Surrogate-model predictions (not simulated directly).

ML-HSE06 predicts that a Cl substitutional on O in monoclinic LiGaW2O8 in P2/c, no. 13 (remark: further charges may be stable) has an acceptor level (0/−1) above Ev of 4.21 eV.
ML-r2SCAN+rVV10 gives I4/mmm Ca4Bi2O(001) on F-43m InP(110) (remark: this method failed a lab check) an ideal work of separation (W_sep) of 0.57 J/m^2.
ML-r²SCAN predicts that a neutral missing Zn atom in hexagonal CrLa3Zn6 in P6322, no. 182 (Zn-rich growth conditions) has a defect formation energy of 0.91 eV.
ML-r²SCAN gives tetragonal La2Al8Zn3Cu3Ni2 in P4/mmm, no. 123 an intraband plasma frequency of 4.74 eV.
ML-r²SCAN gives tetragonal Er2VO2 in I4/mmm, no. 139 a K0 of 125 GPa.
ML-r²SCAN gives AlN(10-10) covered by ScPd3 an interfacial energy γ of 1.69 J/m^2.
ML-r2SCAN+rVV10 with HSE06 band edges predicts that I4/mcm CuAl2(110) on F-43m NbRuSb(110) (remark: this method failed a lab check) has a Schottky barrier Φn of 0.27 eV.
ML-r2SCAN with hybrid band edges predicts that the 4H-SiC/amorphous Al0.5Zn0.5O0.76Br0.33 interface (remark: a learned potential made the glass; this method failed a lab check) has a conduction band discontinuity (Al0.5Zn0.5O0.76Br0.33 minus 4H-SiC) of -0.35 eV.
ML-r²SCAN gives the (301) surface of tetragonal Zn3In in I4/mmm, no. 139 a WF of 4.16 eV.
ML-r2SCAN+rVV10 predicts that triclinic C11H10MoNO4Ti in P-1, no. 2 has a predicted band-gap energy of 1.70 eV.
ML-r²SCAN gives the (114) surface of tetragonal Ag3SnTe4 in I-42m, no. 121 a surface energy per unit area of 0.29 J/m^2.
ML-r2SCAN+rVV10 gives the (10-1) surface of monoclinic La4Sb2PS in P2/m, no. 10 a WF of 3.21 eV.
ML-r2SCAN+rVV10 with HSE06 band edges predicts that F-43m ZnS(110) on I-42d AgBS2(110) has a valence-band edge of ZnS above that of AgBS2 of -0.37 eV.
ML-r²SCAN gives orthorhombic Ca2Pd3Pt in Cmmm, no. 65 a K0 of 102 GPa.
ML-r²SCAN gives the (001) surface of TaW2S in P4/nmm a WF of 4.15 eV.
ML-r2SCAN+rVV10 with HSE06 band edges gives a W(110)/ZrO2(100) (polar orthorhombic hafnia type) stack a Schottky barrier Φn of 1.47 eV.